Approximate values from a learned model for known or invented materials (not first-principles results)

[ML-r²SCAN] InPdTi₂ [P2₁/m, #11]: magnetic moment per atom = 0.001 μB per atom